Fm-3m Li2S (111) on a P-4m2 AlInP2 (100) [zincblende (110)] substrate was studied in ML-r²SCAN+rVV10 (remark: this method failed a lab check), where its work of separation equals 0.4 J m⁻².

P31c Si3N4 (10-10) on a P63/mmc Pt2B (0001) substrate was studied in ML-r²SCAN+rVV10 (remark: this method failed a lab check), where its work of separation equals 2.7 J m⁻².

I-4 ZnGa2S4 (100) on a F-43m ZnSe (110) substrate was studied in ML-r²SCAN+rVV10 (remark: this method failed a lab check), where its work of separation equals 0.4 J m⁻².

P-4m2 Ga2AsP (112) [zincblende (110)] on a Pna21 BiInO3 (110) substrate was studied in ML-r²SCAN+rVV10 (remark: this method failed a lab check), where its work of separation equals 1.2 J m⁻².